Rough figures, taken from calculations and perturbed at random

Crystal, Space group, Case, Theory, Remark, Result
zinc-blende GaP, F-43m, S on P's site next to a vacancy of P, approximate HSE06, S_P–v_P(-2) can rearrange into a lower defect; S_P–v_P can rearrange into a lower defect; v_P(-3) can rearrange into a lower defect; v_P can rearrange into a lower defect; a lower state of v_P(-3) may be missing, "association energy (S(P)[+] + V(P)[3−] ⇌ (S(P)-V(P))[2−], energy cost of separating the pair) 0.9 eV"
alpha-Al2O3, R-3c, F on O's site next to F on O's site, approximate HSE06, -, "association energy (F(O)[−] + F(O)[−] ⇌ (F(O)-F(O))[2−], energy cost of separating the pair) 0.68 eV"
ZB GaAs, -, (Cu(Ga)–In(Ga)) defect complex, approximate HSE06, -, "association energy (neutral pair from neutral constituents, energy cost of separating the pair) 0.02 eV"
ferroelectric orthorhombic HfO2, -, (Al(Hf)–Sr(Hf)) defect complex, approximate HSE06, the host may rearrange around Al_Hf–Sr_Hf(0), "association energy (Al(Hf)[0] + Sr(Hf)[0] ⇌ (Al(Hf)-Sr(Hf))[0], energy cost of separating the pair) 1.44 eV"
HfZrO4, "Pc, monoclinic", "(W(Hf)–Y(Hf)) defect complex, ordered alloy", approximate HSE06, some electrons of W_Hf–Y_Hf(-5) may be the host's own; W_Hf–Y_Hf(-5) may not be converged; some electrons of W_Hf(-6) may be the host's own; W_Hf(-6) may not be converged; the host may rearrange around W_Hf(-6), "association energy (Fermi energy at the conduction band edge, energy cost of separating the pair) -0.37 eV"
zircon-type HfSiO4, -, (B(Si)–V(O)) defect complex, approximate HSE06, -, "association energy (B(Si)[0] + V(O)[2+] ⇌ (B(Si)-V(O))[2+], energy cost of separating the pair) 2.03 eV"
Si2N2O, Cmc21, O on N's site next to interstitial H, approximate HSE06, -, "association energy (O(N)[+] + H(i)[−] ⇌ (O(N)-H(i))[0], energy cost of separating the pair) 2.75 eV"
Si-I, -, (Te(Si)–O(i)) defect complex, approximate HSE06, -, "association energy (neutral pair from neutral constituents, energy cost of separating the pair) 0.18 eV"
4H-SiC, "P6_3mc, hexagonal", (Si(C)–C(i)) defect complex, approximate HSE06, -, "association energy (neutral pair from neutral constituents, energy cost of separating the pair) 1.1 eV"
B4 ZnO, -, (Ga(Zn)–N(O)) defect complex, approximate HSE06, -, "association energy (neutral pair from neutral constituents, energy cost of separating the pair) 1.9 eV"
alpha-quartz SiO2, P3221, Hf on Si's site next to interstitial K, approximate HSE06, -, "association energy (Fermi energy at the valence band edge, energy cost of separating the pair) 0.46 eV"
diamond-cubic Ge, "Fd-3m, cubic", (S(Ge)–Sb(Ge)) defect complex, approximate HSE06, -, "association energy (Fermi energy at the valence band edge, energy cost of separating the pair) -0.25 eV"